{"formula": "a-Zn0.6Y0.4O1.2/GaN stack", "xc": "ML-r2SCAN with hybrid band edges", "remark": "a learned potential made the glass; this method failed a lab check", "electron barrier height [eV]": 0.13}
{"formula": "a-Hf0.5Si0.5O1.45N0.36/AlGaAs2 stack", "xc": "ML-r2SCAN with hybrid band edges", "remark": "a learned potential made the glass; this method failed a lab check", "electron barrier height [eV]": 1.56}
{"formula": "a-Pr0.9Ti0.1O0.94N0.4/GaN stack", "xc": "ML-r2SCAN with hybrid band edges", "remark": "a learned potential made the glass; this method failed a lab check; 4f levels left out", "electron barrier height [eV]": 0.72}
{"formula": "a-Sr0.6B0.4O0.73N0.31/Ge stack", "xc": "ML-r2SCAN with hybrid band edges", "remark": "a learned potential made the glass; this method failed a lab check", "electron barrier height [eV]": 2.03}